# Learned estimates of DFT results for materials that may not exist

[ML-r2SCAN+rVV10 with HSE06 band edges] NbRuSb (110)/ScAlN₂ (010) [wurtzite (10-10)] interface: valence band offset ΔEv (positive if lower in ScAlN₂) = 2.02 eV
[ML-DFT-HSE06] Cs₂KMgInSn₃ [P2₁2₁2₁, orthorhombic], V_Cs defect (remark: further charges may be stable): (-/0) charge transition level above the VBM = 0.13 eV